## TiC/Ga2AsP(001) Schottky contact
ML-r²SCAN results
interface energy: 0.58 J m-2

## rhombohedral FrSrF6 [R-3m, rhombohedral], (10-11) surface
ML-r²SCAN results
ionization energy: 7.94 eV

## SrSnSb8Se4S4 [P-3m1]
ML-r²SCAN results
G-modulus: 15.9 GPa

## monoclinic Rb3BaGd2Lu2O7N [Cm, monoclinic]
ML-r²SCAN results
remark: without LO-TO splitting
top zone-centre optical mode: 573 cm-1